# Values estimated by a neural network

Crystal, Space group, System, Theory, Remark, Result
BiInS3, R3m, Mg atom occupying an In lattice site, ML-DD-RSH-CAM, further charges may be stable, ε(0/-1) − Ev 0.08 eV
Li2HgCl4, P41, -, ML-r²SCAN+rVV10, -, effective mass (holes) 3.4 m₀
"Mn5Si3-type Y5Si3 (10-10)/tetragonal SnO2 (100), fit 3", -, -, ML-r²SCAN+rVV10 with HSE06 band edges, this method failed a lab check, electron Schottky barrier -0.62 eV
CaNi4SnP2, P4/mmm, -, ML-hybrid DFT (HSE06), -, predicted VBM–CBM gap 0.00 eV
Tl9Cr2PO12(110), P-42m, -, ML-DFT (r2SCAN), -, surface energy 0.19 J/m2
Ta, Im-3m, Ru in dilute solid solution, ML-DFT (r2SCAN), -, E_sol relative to the pure solute element -1.34 eV
V2NbC3, P-3m1, -, ML-DFT (r2SCAN), -, shear modulus 216 GPa
Mg3Cu2O4F2, I4/mmm, -, ML-hybrid DFT (HSE06), -, predicted VBM–CBM gap 3.02 eV
CuAg2GeTe4(001), I222, -, ML-DFT (r2SCAN), -, surface energy 0.27 J/m2
"Nb2O5–SiO2 glass (78.6 mol% Nb2O5, 21.4 mol% SiO2)", -, -, ML-r²SCAN+rVV10, a learned potential made the glass, Young's modulus (Y) 62 GPa
La6AgBi2, P-62m, "neutral Bi vacancy defect, Bi-rich", ML-DFT (r2SCAN), -, E_f 3.93 eV
Fr10K2Li3Nb5S20, Cc, at a temperature of 300 K, ML-r²SCAN+rVV10, -, isotopically pure lattice thermal conductivity 0.268 W/(m K)
Sr8H2As4O, Cmc2_1, -, ML-hybrid DFT (HSE06), -, predicted VBM–CBM gap 1.98 eV
Cr2MoO8, Cm, -, ML-r²SCAN+U, -, bulk modulus B0 47.1 GPa
K5Ta2Nb3O10F10, Pc, -, ML-DFT (r2SCAN), -, low-frequency dielectric constant 29.3
cubic ZnSe (110)/cubic TiPtGe (110), -, -, ML-r²SCAN+rVV10, this method failed a lab check, interfacial work of separation 1.81 J/m2